{"compound": "InSb0.4375P0.5625/GaSb0.8125As0.1875, strained to InP (001)", "method": "ML-HSE06 + SOC", "remark": "this method failed a lab check", "CBO (GaAs0.1875Sb0.8125 relative to InP0.5625Sb0.4375) [eV]": 0.37}
{"compound": "bilayer CuTe", "method": "ML-r²SCAN+rVV10", "remark": "this method failed a lab check", "W_sep [J/m^2]": 0.344}
{"compound": "InP0.9375As0.0625/GaAs, strained to InP (001)", "method": "ML-HSE06 + SOC", "remark": "this method failed a lab check", "VBO (InAs0.0625P0.9375 relative to GaAs) [eV]": -0.55}
{"compound": "Al0.625Ga0.375As0.5P0.375Sb0.125/Hg0.5Zn0.375Mg0.125S, strained to GaAs (001)", "method": "ML-HSE06 + SOC", "remark": "this method failed a lab check", "VBO (Al0.625Ga0.375As0.5P0.375Sb0.125 relative to Hg0.5Zn0.375Mg0.125S) [eV]": 0.93}
{"compound": "cubic HgS", "space_group": "F-43m", "system": "Pr_Hg", "method": "ML-hybrid DFT (HSE06)", "remark": "further charges may be stable; 4f levels left out", "(1+/0) CTL above the VBM [eV]": 0.35}
{"compound": "rhombohedral CsIO2", "space_group": "R-3m", "method": "ML-r²SCAN+rVV10", "m_h* [m₀]": 2.23}
{"compound": "1L SnS/AuIn2(111)", "method": "ML-r²SCAN+rVV10 with HSE06 band edges", "remark": "this method failed a lab check", "φ_Bn [eV]": 0.83}
{"compound": "Cu3Au(111)/HfO2(−111) (baddeleyite type)", "method": "ML-r²SCAN+rVV10 with HSE06 band edges", "φ_Bn [eV]": 2.10}
{"compound": "monoclinic Li2MgSiGe3Se", "space_group": "Pc", "method": "ML-DFT (r2SCAN)", "ΔE_f [eV atom⁻¹]": -0.49}
{"compound": "orthorhombic Li2O2", "space_group": "Pmn21", "method": "ML-r²SCAN+rVV10", "G [GPa]": 41.2}
{"compound": "1L ZrSe3/VN(100)", "method": "ML-r²SCAN+rVV10", "unrelaxed W_sep [J/m^2]": 1.05}
{"compound": "Cd2CO4", "space_group": "R-3m", "system": "(0001) surface", "method": "ML-DFT (r2SCAN)", "ionization energy [eV]": 6.15}
{"compound": "tetragonal YSc2Mg(001) slab", "space_group": "P4mm", "method": "ML-DFT (r2SCAN)", "surface energy per unit area [J/m^2]": 0.96}
{"compound": "rhombohedral AlRuF6", "space_group": "R-3", "method": "ML-DFT (r2SCAN)", "predicted electronic band gap [eV]": 0.71}
{"compound": "HfSe5P6", "space_group": "I4/m", "method": "ML-DFT (r2SCAN)", "predicted electronic band gap [eV]": 1.00}
{"compound": "amorphous Si-doped Nb2O5 (17 cation % Si)", "method": "ML-DFT (r2SCAN)", "remark": "a learned potential made the glass", "static relative permittivity": 18.2}